Surrogate-model predictions for possibly hypothetical materials

formula & functional & remark & formation energy [eV/atom] \\
\hline
a-Ge$_{21.3}$Ca$_{18.1}$O$_{60.6}$ & ML-r²SCAN+rVV10 & a learned potential made the glass & -2.41 \\